Estimates for ideal, clean interfaces

| Compound | Functional | Remark | Result |
|---|---|---|---|
| SrO(100) (Fm3̄m)/RbAlF₄(111) (P4/mbm) | estimated r2SCAN+rVV10 | - | separation work 0.63 J/m2 |
| Fd-3m NdMg2(100) on Fm-3m TiN(100) | estimated r2SCAN+rVV10 | - | separation work 1.67 J/m2 |
| AuSn(0001) (P6₃/mmc)/B₆P(101̄1) (R3̄m) | estimated r2SCAN+rVV10 | this method failed a lab check: work of separation | separation work 2.44 J/m2 |
| MgAl₂Se₄(0001) (R3̄m)/RbLuO₂(101̄4) (R3̄m) | estimated r2SCAN+rVV10 | - | separation work 0.29 J/m2 |
| LaPd₃(110) (Pm3̄m)/Ta₂B(001) (I4/mcm) | estimated r2SCAN+rVV10 | - | separation work 4.01 J/m2 |
| Pm-3m ScPt3(100) on P4132 Ta3Al2C(110) | estimated r2SCAN+rVV10 | - | separation work 4.85 J/m2 |
| Sn(101) (I4₁/amd)/K(110) (Im3̄m) | estimated r2SCAN+rVV10 | - | separation work 1.02 J/m2 |
| PbTiO₃(100) (P4mm)/ZnIn₂Se₄(001) (I4̄) | estimated r2SCAN+rVV10 | - | separation work 1.11 J/m2 |
| Hf(101̄0) (P6₃/mmc)/NbPd₃(112) (I4/mmm) | estimated r2SCAN+rVV10 | - | separation work 4.18 J/m2 |
| Fddd TiGe2(001) on Pm-3m ScAl3(111) | estimated r2SCAN+rVV10 | - | separation work 2.68 J/m2 |
| V₃Si(111) (Pm3̄n)/InGaO₃(0001) (P6₃/mmc) | estimated r2SCAN+rVV10 | this method failed a lab check: work of separation | separation work 2.81 J/m2 |
| PrCd(100) (Pm3̄m)/Cu₂ZnGeSe₄(101) (I4̄2m) | estimated r2SCAN+rVV10 | this method failed a lab check: work of separation | separation work 3.06 J/m2 |
| HfGeO₄(001) covered by Zn(0001) | estimated r2SCAN+rVV10 | this method failed a lab check: a work of adhesion's change between two substrates | ideal work of separation (W_sep) 0.38 J/m2 |
| NbN(100) (Fm3̄m)/PbClF(001) (P4/nmm) | estimated r2SCAN+rVV10 | this method failed a lab check: work of separation | separation work 0.57 J/m2 |
| Pnma Ca2SiO4(110) on P-3m1 HfSe2(0001) | estimated r2SCAN+rVV10 | - | separation work 0.32 J/m2 |
| Sc₂C(011̄1) (P3̄m1)/CoPt(001) (P4/mmm) | estimated r2SCAN+rVV10 | - | separation work 3.68 J/m2 |
| K₂Pt(111) (Fm3̄m)/InSe(0001) (P6̄m2) | estimated r2SCAN+rVV10 | - | separation work 0.3 J/m2 |
| P-6m2 WC(10-10) on Pm-3m LaZn(110) | estimated r2SCAN+rVV10 | - | separation work 3.36 J/m2 |
| Ti₈C₅(011̄5) (R3̄m)/CaSO₄(001) (Cmcm) | estimated r2SCAN+rVV10 | this method failed a lab check: work of separation | separation work 0.7 J/m2 |
| HoHg(110) (Pm3̄m)/VN(100) (Fm3̄m) | estimated r2SCAN+rVV10 | - | separation work 2.21 J/m2 |
| BeS(110) (F4̄3m)/CoCr₂O₄(110) (Fd3̄m) | estimated r2SCAN+rVV10 | - | separation work 1.62 J/m2 |
| InP(110) (F4̄3m)/MgB₇(010) (Imma) | estimated r2SCAN+rVV10 | - | separation work 2.66 J/m2 |
| R-3m NaInSe2(01-12) on Ibam Ba2ZnBi2(011) | estimated r2SCAN+rVV10 | - | separation work 0.83 J/m2 |
| AlF₃(101̄0) covered by In(101) | estimated r2SCAN+rVV10 | this method failed a lab check: a work of adhesion's change between two substrates | ideal work of separation (W_sep) 0.2 J/m2 |